Surrogate-model predictions

Q: What does estimated r2SCAN give for the -6 state of Hf-site Be with an adjacent Hf vacancy in HfO2 [P21/c] (monoclinic)?
A: The kinetic barrier to long-range diffusion is 1.96 eV.